Output of a DFT surrogate:

Within ML-r²SCAN+rVV10, Ba1 Br2 Cs2 I4 Sr1 (P4/mmm) is found to have an average volume per atom of 47.9 A^3/atom.